Calculated results with some random noise added

2H-MoS2, complex of a chlorine atom occupying a sulfur site and titanium at a molybdenum site
functional: approximate HSE06
transition level below conduction band (0/-1): 1.92 eV